Learned estimates of DFT results for real and hypothetical materials

With ML-r2SCAN+rVV10, we obtain for two-layer CoC₂As₂S₂ (remark: this method failed a lab check) an ideal work of separation of 0.29 J m-2.